Rough figures, taken from calculations and perturbed at random.

With the approximate r2SCAN+rVV10 with HSE06 band edges functional, the valence band offset of HfO2 with respect to ZrO2 for cubic HfO2(111) grown on tetragonal ZrO2(101) works out to 0.70 eV.
For the Gibbs energy of GB segregation for a solid solution of cobalt in iridium at a temperature of 500 K, the approximate r2SCAN value is -0.01 eV.
Method: approximate r2SCAN+rVV10; property: separation work; structure: Ag(001)/PtSi(011); value: about 2.5 J/m2.
As for the Fe-on-Al or Fe-on-In substitutional defect at the interface of In0.5Al0.5As on (001) InP (1.43×10¹⁴ atoms/cm²), the interfacial segregation energy relative to bulk InP with approximate r2SCAN comes out at -0.02 eV.
For a system consisting of O in Au at 550 K, the approximate r2SCAN Gibbs energy of GB segregation is -0.25 eV.
The value we adopt for the approximate r2SCAN+rVV10 with HSE06 band edges conduction band offset of Mg2NF with respect to SnTe of tetragonal Mg2NF(001) grown on cubic SnTe(100) is 2.21 eV.
Approximate HSE06 | F substituting for O adjacent to N substituting for O (FO–NO) in rhombohedral perovskite LaAlO3 | binding energy of the complex for Fermi energy at the valence band edge (energy released on pairing) | -0.38 eV
Turning to an oxygen–zirconium divacancy (VO–VZr) in ZrSiO4 (I4_1/amd) (remark: v_O–v_Zr(-4) may not be converged), the approximate HSE06 metastable (-4/-3) thermodynamic transition level below the conduction band edge amounts to about 1.40 eV.
